These calculated values have been blurred a little, so none is exact

Q: What does approximate HSE06 give for the Al_Zr-Ta_Hf pair in HfZrO4 [Pc] (an ordered alloy)?
A: The position of the 0/-1 level above the VBM is 4.8 eV.

Task: estimate the approximate r2SCAN result for diffusing Pt interstitials with charge 0 in GaN [P63mc] (wurtzite).
Answer: diffusion barrier (within the (0 0 1) plane) 1.33 eV

Q: What does approximate HSE06 give for the F_i defect in the first coordination shell of one Y atom in place of a host Ca atom in fluorite CaF2?
A: The thermodynamic charge transition level (+1/0) from the valence band is 1.57 eV.

Task: estimate the approximate HSE06 result for germanium on the aluminum site paired with a Hf_Al substitution in alpha-Al2O3 [R-3c] (remark: some electrons of Ge_Al–Hf_Al(-4) may be the host's own; Ge_Al–Hf_Al(-4) may not be converged; the host may rearrange around Ge_Al–Hf_Al(-4); some electrons of Ge_Al(-3) may be the host's own).
Answer: fixed-charge binding energy (q = -4) 1.21 eV

Q: What does approximate r2SCAN give for Co migration by the interstitial mechanism in WS2 [P63/mmc] (bulk 2H, charge 0, unpaired electrons: 1)?
A: The diffusion barrier (within the (0 0 1) plane) is 0.78 eV.

Task: estimate the approximate HSE06 result for Sc on Hf's site next to a vacancy of O in polar orthorhombic HfO2 (remark: the host may rearrange around Sc_Hf(+1)).
Answer: Fermi-level-dependent binding energy at the host's own trapped hole's level 0.12 eV

Q: What does approximate HSE06 give for a carbon atom at an interstitial site beside a boron atom occupying a silicon site in 4H-SiC?
A: The transition level above valence band (+1/0) is 2.05 eV.

Q: What does approximate HSE06 give for the nearest-neighbour configuration of B occupying one Si site and the B_Si substitutional defect in hafnon (HfSiO4) (remark: the host may rearrange around B_Si–B_Si(0))?
A: The binding energy (positive if they attract) (between neutral defects) is 0.74 eV.

Q: What does approximate HSE06 give for Al_i carrying total charge +1 in Cu2O [Pn-3m] (cuprite) (remark: The r2SCAN search in the smaller supercell gave a path whose top lies 0.6 eV above this path's highest saddle in that same cell; r2SCAN's barrier changed by +0.35 eV from the smaller supercell to the larger, so it may not be converged in the cell's size; In r2SCAN a form with the displaced host atom further from the guest, or the host further rearranged, lies up to 0.2 eV below the lowest compact form)?
A: The activation energy for migration (in all three dimensions) is 1.36 eV.

Task: estimate the approximate HSE06 result for silicon on the zirconium site beside a carbon atom occupying an oxygen site in monoclinic ZrO2 [P21/c].
Answer: location of ε(+3/+2) above the valence band edge 2.6 eV

Task: estimate the approximate r2SCAN result for Cu_int carrying total charge 0 in Si (diamond-cubic, unpaired electrons: 1) (remark: At the lowest form or the saddle a carrier is only weakly bound, and spreads over much of the supercell).
Answer: migration energy (in all three dimensions) 0.51 eV

Task: estimate the approximate HSE06 result for interstitially diffusing Mn carrying total charge +2 in InGaZnO4 (ordered crystalline, unpaired electrons: 5) (remark: In r2SCAN a form with the displaced host atom further from the guest, or the host further rearranged, lies up to 0.4 eV below the lowest compact form).
Answer: kinetic barrier to long-range diffusion (along [0 1 0]) 0.58 eV

Q: What does approximate HSE06 give for N on O's site next to a vacancy of O in sinoite (Si2N2O)?
A: The -1/-2 thermodynamic level (from VBM) is 6.34 eV.

Task: estimate the approximate HSE06 result for a complex of arsenic substituting for carbon and a carbon atom at an interstitial site in cubic diamond (C).
Answer: E_C − ε(0/-1) 0.89 eV

Task: estimate the approximate r2SCAN result for interstitial Cu with charge +2 in LaAlO3 (rhombohedral, unpaired electrons: 1).
Answer: rate-limiting migration barrier (in all three dimensions) 1.89 eV

Q: What does approximate HSE06 give for F on the O sublattice in the first coordination shell of one Zr atom in place of a host Y atom in cubic Y2O3 [Ia-3]?
A: The binding energy of the complex formed via F_O(0) + Zr_Y(+1) → F_O–Zr_Y(+1) is -0.03 eV.

Task: estimate the approximate HSE06 result for the Zn monovacancy directly beside a vacant Zn site in zinc-blende ZnS (remark: v_Zn–v_Zn can rearrange into a lower defect).
Answer: transition level above valence band (-2/-3) 2.28 eV

Task: estimate the approximate HSE06 result for As substituting for Si paired with substitutional Mg on the Si sublattice in alpha-quartz SiO2 [P3221] (remark: the host may rearrange around Mg_Si(0)).
Answer: neutral complex dissociation energy 3.94 eV

Task: estimate the approximate HSE06 result for Be on Ga's site next to Si on As's site in zinc-blende GaAs.
Answer: binding energy in the neutral charge state 0.09 eV

Task: estimate the approximate HSE06 result for substitutional fluorine on the sulfur sublattice paired with fluorine at a sulfur site in bulk 2H-MoS2.
Answer: binding energy (positive if they attract) (F_S(-1) + F_S(0) → F_S–F_S(-1)) 0.41 eV

Q: What does approximate HSE06 give for Be on Al's site next to Mg on Al's site in wurtzite AlN?
A: The charge transition level (-1/-2) below the conduction band minimum is 4.06 eV.

Task: estimate the approximate HSE06 result for a nearest-neighbor pair of a missing As atom and S substituting for As in In0.5Ga0.5As, with In and Ga in alternate (001) planes (the real alloy is mostly random).
Answer: thermodynamic charge transition level (+2/0) from the valence band 0.74 eV

Task: estimate the approximate HSE06 result for a nearest-neighbor pair of Si at a B site and a Mg atom occupying a B site in bulk hexagonal BN.
Answer: binding energy (attraction positive) for Mg_B(-1) + Si_B(+1) → Mg_B–Si_B(0) 1.41 eV

Q: What does approximate r2SCAN give for Mg_La with a neighbouring V_La, q = -4 in La2O3 [P-3m1] (hexagonal) (remark: The guest and the vacancy have formal charges of one sign, so they may repel, and be kept together only by the definition)?
A: The long-range migration barrier (within the (0 0 1) plane) is 1.38 eV.

Task: estimate the approximate HSE06 result for Mg on B moving with a neighbouring V_B in the -4 charge state in zinc-blende BAs (remark: The guest and the vacancy have formal charges of one sign, so they may repel, and be kept together only by the definition; The r2SCAN search in 216 sites also met a path whose top is at only about 3.3 eV; The program warned of excitonic_instability at the lowest form or on the highest hop, so an electronic state may not be the lowest; At the highest saddle the closed shell isn't the lowest electronic state; In r2SCAN a state with 2 unpaired electrons is lower at the lowest form or the saddle, and no path was calculated in it).
Answer: rate-limiting migration barrier (in all three dimensions) 3.86 eV

Task: estimate the approximate HSE06 result for Mg substituting for Ga adjacent to a single Zn atom replacing Ga in monoclinic Ga2O3.
Answer: charge-conserving binding energy for Mg_Ga(-1) + Zn_Ga(0) → Mg_Ga–Zn_Ga(-1) 0.3 eV

Q: What does approximate r2SCAN give for mobile interstitial As, q = +1 in zinc-blende GaP?
A: The activation energy for migration (in all three dimensions) is 1.1 eV.

Task: estimate the approximate HSE06 result for the nearest-neighbour pair of Te occupying one Sb site and the Ga-on-Sb substitution in zinc-blende GaSb.
Answer: complex binding energy with E_F at mid-gap 0.14 eV

Q: What does approximate r2SCAN give for Ge_Ru–V_Ru pair in hcp Ru?
A: The activation energy for migration (in all three dimensions) is 2 eV.

Q: What does approximate HSE06 give for a vacant Ge site beside Hf in place of one Ge atom in alpha-quartz GeO2 (remark: the host may rearrange around Hf_Ge–v_Ge(+2); a lower state of Hf_Ge–v_Ge(+2) may be missing; v_Ge can rearrange into a lower defect)?
A: The complex binding energy with E_F at the host's own trapped hole's level is 2.55 eV.

Q: What does approximate HSE06 give for Cl on Te's site next to a vacancy of Cd in zinc-blende CdTe [F-43m]?
A: The pair binding energy (Cl_Te(+1) + v_Cd(0) → Cl_Te–v_Cd(+1)) is 0.57 eV.

Task: estimate the approximate HSE06 result for the Na_Mg-Na_Mg pair in rock-salt MgO.
Answer: pair binding energy for a Fermi level at mid-gap -0.53 eV